Machine-learning estimates, not calculations

We ran ML-estimated HSE06 on the P-on-N substitution immediately neighbouring the Y_Si substitutional defect in beta-Si3N4 (remark: shallow levels aren't counted) and found that its thermodynamic +4/+3 level above the valence band is 0.24 eV.